Machine-learning estimates for possibly hypothetical materials:

With an ML model of the study of a defect (r2SCAN+rVV10, against HSE06's band edges, with one trapped carrier's self-interaction removed), we obtain for Mg in an interstitial position (Mg(i)) in orthorhombic UTlLiS3 (Cmcm, orthorhombic) (remark: further charges may be stable) a defect formation enthalpy at mid-gap EF under the growth conditions most favourable to the defect of 1.36 eV.
With ML-r2SCAN with HSE06 band edges, we obtain for Ni incorporated on the Bi sublattice (Ni(Bi)) in monoclinic BiVSr2O6 (P21/c, monoclinic) (in the growth that favours it most) (remark: further charges may be stable) a defect formation energy E^f for a mid-gap Fermi level of 0.39 eV.
Calculations on Mg on Sc's site in Lu15ScO24 (C2) (in the growth that favours it most) with ML-r2SCAN with HSE06 band edges (remark: further charges may be stable) yield a defect formation energy E^f for a mid-gap Fermi level of -0.11 eV.
Calculations on Ni incorporated on the Mg sublattice (Ni(Mg)) in spinel Mg2GeO4 (in the growth that favours it most) with ML-r2SCAN with HSE06 band edges (remark: further charges may be stable) yield a defect formation energy E^f for a mid-gap Fermi level of 0.00 eV.
Calculations on Ti incorporated on the Nb sublattice (Ti(Nb)) in monoclinic Nb16ZnBa7O48 (Pm, monoclinic) (in the growth that favours it most) with ML-r2SCAN with HSE06 band edges (remark: further charges may be stable) yield a defect formation energy E^f for a mid-gap Fermi level of -0.01 eV.
With ML-r2SCAN with HSE06 band edges, we obtain for interstitial S in HgMgS2 (Pna21) (in the growth that favours it most) (remark: further charges may be stable) a defect formation energy E^f for a mid-gap Fermi level of 1.38 eV.
With ML-r2SCAN with HSE06 band edges, we obtain for Mn incorporated on the Ti sublattice (Mn(Ti)) in monoclinic Ti2In2O7 (C2/m, monoclinic) (in the growth that favours it most) (remark: further charges may be stable) a defect formation energy E^f for a mid-gap Fermi level of 0.80 eV.
Calculations on interstitial Si in B4SiO8 (C2/m) (in the growth that favours it most) with ML-r2SCAN with HSE06 band edges (remark: further charges may be stable) yield a defect formation energy E^f for a mid-gap Fermi level of 6.36 eV.